Estimated by a model fitted to DFT

compound & functional & remark & work of separation [J/m²] \\
\hline
Ga₄GeO₈(201̄) [C2/m] deposited on MoSe₂(0001) [P6₃/mmc] & ML-estimated r2SCAN+rVV10 & - & 0.3 \\
ZrTe₃(001) [P2₁/m] deposited on Sc₅Si₃(101̄0) [P6₃/mcm] & ML-estimated r2SCAN+rVV10 & - & 2 \\
Cmc21 MoP2(010) on Fm-3m CdF2(111) & ML-estimated r2SCAN+rVV10 & this method failed a lab check: work of separation & 0.9 \\
ScTe(101̄1) [P6₃/mmc] deposited on CrB(010) [Cmcm] & ML-estimated r2SCAN+rVV10 & - & 3.2 \\